Estimated by a model fitted to DFT

ML-predicted r²SCAN+rVV10 predicts that monoclinic NbSe3(10-1) covered by hexagonal Re(0001) has an ideal work of separation of 1.56 J/m2.
ML-predicted r²SCAN+rVV10 predicts that orthorhombic VB(001) covered by cubic Ti3InN(111) has an ideal work of separation of 4.6 J/m2.
ML-predicted r²SCAN+rVV10 predicts that monoclinic Sr2B2O5(100) covered by tetragonal CaWO4(101) has an ideal work of separation of 1.39 J/m2.
ML-predicted r²SCAN+rVV10 gives rhombohedral LiTaO3(11-20) covered by orthorhombic NaMgF3(001) an ideal work of separation of 2.16 J/m2.
ML-predicted r²SCAN+rVV10 predicts that tetragonal Cu2ZnGeSe4(001) covered by tetragonal ZrO2(001) has an ideal work of separation of 0.42 J/m2.
ML-predicted r²SCAN+rVV10 predicts that cubic CoSi(111) covered by orthorhombic MoGe2(001) has an ideal work of separation of 4.03 J/m2.
ML-predicted r²SCAN+rVV10 predicts that Cmcm Hf3AlN(001) on Pnnm Bi2O2S(110) (remark: this method failed a lab check: work of separation) has an ideal work of separation of 2.54 J/m2.
ML-predicted r²SCAN+rVV10 predicts that cubic Ta(110) covered by cubic MgPd(110) has an ideal work of separation of 3.26 J/m2.
ML-predicted r²SCAN+rVV10 predicts that cubic ZrRu(110) covered by tetragonal Ti5Si4(101) has an ideal work of separation of 3.7 J/m2.
ML-predicted r²SCAN+rVV10 predicts that monoclinic As2Te3(001) covered by tetragonal TiAl3(001) (remark: this method failed a lab check: work of separation) has an ideal work of separation of 2.19 J/m2.
ML-predicted r²SCAN+rVV10 gives orthorhombic CdP2(100) covered by cubic ZrO2(110) an ideal work of separation of 0.92 J/m2.
ML-predicted r²SCAN+rVV10 predicts that Cmcm Pd3S(111) on Fm-3m Au(111) has an ideal work of separation of 2.59 J/m2.
ML-predicted r²SCAN+rVV10 gives trigonal BaSb2O6(10-12) covered by cubic ScRh3(100) (remark: this method failed a lab check: work of separation) an ideal work of separation of 2.41 J/m2.
ML-predicted r²SCAN+rVV10 gives I4/mmm Sr2TiO4(001) on Pm-3m PbTiO3(110) an ideal work of separation of 1.02 J/m2.
ML-predicted r²SCAN+rVV10 predicts that trigonal PtS2(0001) covered by cubic Ti3InN(100) (remark: this method failed a lab check: work of separation) has an ideal work of separation of 2.33 J/m2.
ML-predicted r²SCAN+rVV10 predicts that Be(0001) in contact with SnO(001) (remark: this method failed a lab check: a work of adhesion's change between two substrates) has an ideal work of separation of 0.53 J/m2.
ML-predicted r²SCAN+rVV10 gives rhombohedral Ti8C5(01-12) covered by tetragonal TiAlN2(001) [rock salt (100)] an ideal work of separation of 4.9 J/m2.
ML-predicted r²SCAN+rVV10 gives cubic CdS(111)A covered by tetragonal FePd(101) (remark: this method failed a lab check: work of separation) an ideal work of separation of 1.51 J/m2.
ML-predicted r²SCAN+rVV10 predicts that hexagonal YCuO2(10-10) covered by orthorhombic PdSi(011) (remark: this method failed a lab check: work of separation) has an ideal work of separation of 1.62 J/m2.
ML-predicted r²SCAN+rVV10 gives cubic CuAu3(111) covered by cubic Pd3Sn(111) an ideal work of separation of 2.77 J/m2.
ML-predicted r²SCAN+rVV10 predicts that Fm-3m Co(111) on Cmcm Ca3VN3(010) (remark: this method failed a lab check: work of separation) has an ideal work of separation of 1.32 J/m2.
ML-predicted r²SCAN+rVV10 gives monoclinic In6S7(100) covered by cubic SrHg(110) (remark: this method failed a lab check: work of separation) an ideal work of separation of 1.65 J/m2.
ML-predicted r²SCAN+rVV10 gives hexagonal YCu5(0001) covered by cubic PmPo(100) an ideal work of separation of 1.86 J/m2.
ML-predicted r²SCAN+rVV10 predicts that CuZn(110) in contact with rutile-structured TiO2(110) (remark: this method failed a lab check: a work of adhesion's change between two substrates) has an ideal work of separation of 1.12 J/m2.
ML-predicted r²SCAN+rVV10 predicts that Fm-3m TaC(100) on P4/nmm Ta2Se(001) has an ideal work of separation of 0.8 J/m2.
ML-predicted r²SCAN+rVV10 predicts that cubic Nb(110) covered by cubic Pt(110) has an ideal work of separation of 5.52 J/m2.
ML-predicted r²SCAN+rVV10 predicts that cubic PrH2(110) covered by orthorhombic BaPd(010) has an ideal work of separation of 0.76 J/m2.
ML-predicted r²SCAN+rVV10 predicts that tetragonal TiGa3(001) covered by hexagonal Hf(10-10) has an ideal work of separation of 3.7 J/m2.
ML-predicted r²SCAN+rVV10 gives orthorhombic Ca3VN3(100) covered by cubic LaPb3(100) (remark: this method failed a lab check: work of separation) an ideal work of separation of 0.83 J/m2.
ML-predicted r²SCAN+rVV10 predicts that trigonal CaMg2N2(10-11) covered by orthorhombic Mo2C(010) (remark: this method failed a lab check: work of separation) has an ideal work of separation of 2.39 J/m2.
ML-predicted r²SCAN+rVV10 predicts that orthorhombic Sr3GeO(100) covered by cubic Mo3Al2C(110) (remark: this method failed a lab check: work of separation) has an ideal work of separation of 1.87 J/m2.
ML-predicted r²SCAN+rVV10 predicts that tetragonal Pb2ZrTiO6(100) [perovskite (110)] covered by trigonal MgBr2(0001) has an ideal work of separation of 0.28 J/m2.